According to ML-r2SCAN+rVV10, a-Zr-Ca-B-O (cation ratio Zr:Ca:B = 83:9:8) (remark: a learned potential made the glass) has a formation energy of -3.57 eV per atom.
According to ML-r2SCAN+rVV10, amorphous HfO2–Nb2O5–Al2O3–ZrO2 (43.4 mol% HfO2, 16.4 mol% Nb2O5, 15.1 mol% Al2O3, 25 mol% ZrO2) (remark: a learned potential made the glass) has a formation energy of -3.36 eV per atom.
At the ML-r2SCAN+rVV10 level, amorphous Ge65Nb17Te18 (remark: a learned potential made the glass) shows a formation energy of 0.07 eV per atom.
According to ML-r2SCAN+rVV10, amorphous Si59H25B7Co9 at 2.027 g/cm³ (remark: a learned potential made the glass) has a formation energy of 0.12 eV per atom.